Calculated results with some random noise added

We ran approximate HSE06 on the N_O-Sb_Sn complex in rutile SnO2 (remark: N_O–Sb_Sn(+6) may not be converged; the host may rearrange around N_O–Sb_Sn(+6); N_O(+5) can rearrange into a lower defect; N_O(+5) may not be converged; the host may rearrange around N_O(+5)) and found that its binding energy of the pair in charge state +6 is -0.57 eV.